Estimated by a model fitted to DFT

ML-r²SCAN+rVV10 predicts that VRh$_3$(111) (Pm-3m) on SrMg$_2$As$_2$(0001) (P-3m1) (remark: this method failed a lab check: work of separation) has a work of separation per unit area of 1.94 J/m^2.
ML-r²SCAN+rVV10 gives IrSi(011) (Pnma) on Zr$_2$Si(101) (I4/mcm) a work of separation per unit area of 3.92 J/m^2.
ML-r²SCAN+rVV10 predicts that P63/mmc Ta4AlC3(0001) on I41/amd Sn(100) has a work of separation per unit area of 3.01 J/m^2.
ML-r²SCAN+rVV10 predicts that SrTl(110) (Pm-3m) on CdSnP$_2$(110) (I-42d) (remark: this method failed a lab check: work of separation) has a work of separation per unit area of 1.53 J/m^2.